Estimates, from a fitted model

Columns: ML-estimated band-gap energy [electronvolts]; ML-estimated Debye temperature [K]
rubidium cobalt fluoride Rb$_{3}$CoF$_{5}$: 4.57 251
dysprosium indium rhodium oxide Dy$_{2}$InRhO$_{6}$: 2.33 404
Na0.5Si0.05Ge0.95Pb1.75S4: 2.08 195
GaS$_{4}$Sb: 2.53 219
Cd$_{0.25}$Zn$_{0.75}$GeAs$_{2}$ [I$\bar{4}$2d]: 0.97 296
CsTaS2O7: 4.42 250
neodymium yttrium telluride NdY$_{3}$Te$_{6}$: 0.78 208
Sr6ZnAs15: 1.04 252
YMnPO: 0.88 339
C$_{0.98}$N$_{0.02}$: 3.52 1502
barium yttrium aluminum sulfide Ba$_{2}$YAlS$_{5}$: 3.49 281
Ge3Zn2 [Pbcn]: 0.70 304
Bi1.6In0.4GdO4Cl: 2.45 283
CH$_{6}$NGeBr$_{3}$: 2.85 175
terbium vanadium neodymium oxide TbV$_{2}$NdO$_{8}$: 3.47 399
CdCu0.06Ag1.94SnTe4: 0.70 158